Machine-learning estimates, not calculations

ML-estimated r2SCAN+rVV10 run on TmTl (111) [Pm-3m] grown on TaIr3 (111) [Pm-3m] finished: work of separation = 3.39 J/m²
ML-estimated r2SCAN+rVV10 run on Ca (001) on a Zr-terminated SrZrO3 (010) substrate (remark: this method failed a lab check: a work of adhesion's change between two substrates) finished: work of separation = 1.11 J/m²
ML-estimated r2SCAN+rVV10 run on TlInS2 (10-12) [P6_3/mmc] grown on Si3N4 (10-10) [P31c] finished: work of separation = 1.24 J/m²
ML-estimated r2SCAN+rVV10 run on BN (0001) [P6_3/mmc] grown on NaErS2 (0001) [R-3m] finished: work of separation = 0.24 J/m²
ML-estimated r2SCAN+rVV10 run on NbN (10-10) [P-6m2] grown on ZnSe2 (100) [Pa-3] (remark: this method failed a lab check: work of separation) finished: work of separation = 0.37 J/m²
ML-estimated r2SCAN+rVV10 run on ErSb (100) [Fm-3m] grown on Hf2N2S (0001) [P-3m1] (remark: this method failed a lab check: work of separation) finished: work of separation = 0.96 J/m²
ML-estimated r2SCAN+rVV10 run on Ta2N (10-10) [P-31m] grown on KYS2 (10-14) [R-3m] (remark: this method failed a lab check: work of separation) finished: work of separation = 1.31 J/m²
ML-estimated r2SCAN+rVV10 run on Mo2B (001) [I4/mcm] grown on ErMg (110) [Pm-3m] finished: work of separation = 3.49 J/m²
ML-estimated r2SCAN+rVV10 run on P-3m1 PdTe2(0001) on I4/mcm Mo5Si3(100) finished: work of separation = 2.46 J/m²
ML-estimated r2SCAN+rVV10 run on CaAg (010) [Cmcm] grown on MoO2 (001) [P4_2/mnm] finished: work of separation = 2 J/m²
ML-estimated r2SCAN+rVV10 run on C2/m CuAl(11-2) on Cmcm NbB(010) finished: work of separation = 3.84 J/m²
ML-estimated r2SCAN+rVV10 run on Sr (001) on a NiGe (210) substrate (remark: this method has passed no lab check, and failed one on pairs that react) finished: work of separation = 2.05 J/m²
ML-estimated r2SCAN+rVV10 run on Nb2C (100) [Pnma] grown on AlGaN2 (010) [Pmc2_1] [wurtzite (10-10)] (remark: this method failed a lab check: work of separation) finished: work of separation = 3.74 J/m²
ML-estimated r2SCAN+rVV10 run on IrGe (011) [Pnma] grown on SmRh (100) [Pm-3m] finished: work of separation = 3.54 J/m²
ML-estimated r2SCAN+rVV10 run on KO (010) [Cmce] grown on Y2SiO5 (10-1) [C2/c] finished: work of separation = 1.12 J/m²
ML-estimated r2SCAN+rVV10 run on Ti5Se4 (100) [I4/m] grown on Sr3GeO (010) [Pnma] (remark: this method failed a lab check: work of separation) finished: work of separation = 1.02 J/m²
ML-estimated r2SCAN+rVV10 run on P21/m ZrTe3(001) on P63/mmc Ta2AlC(0001) finished: work of separation = 2.09 J/m²
ML-estimated r2SCAN+rVV10 run on Pm-3m ScPd3(111) on Fm-3m CdF2(110) (remark: this method failed a lab check: work of separation) finished: work of separation = 1.67 J/m²
ML-estimated r2SCAN+rVV10 run on RhTe (10-10) [P6_3/mmc] grown on PdCoO2 (01-12) [R-3m] finished: work of separation = 0.9 J/m²
ML-estimated r2SCAN+rVV10 run on P63/mmc Tl(10-10) on P4/nmm Ta2Se(001) finished: work of separation = 0.56 J/m²
ML-estimated r2SCAN+rVV10 run on Ba (110) on a MoO2 (−101) substrate (remark: this method has passed no lab check, and failed one on pairs that react) finished: work of separation = 2.21 J/m²
ML-estimated r2SCAN+rVV10 run on I4/mcm Hf2Si(211) on P-3m1 PtTe2(0001) finished: work of separation = 1.66 J/m²
ML-estimated r2SCAN+rVV10 run on Pm-3m LaMg(110) on I4/mmm Mn3Ga(001) finished: work of separation = 2.24 J/m²
ML-estimated r2SCAN+rVV10 run on PtCoO2 (0001) [R-3m] grown on Er (10-10) [P6_3/mmc] finished: work of separation = 6.26 J/m²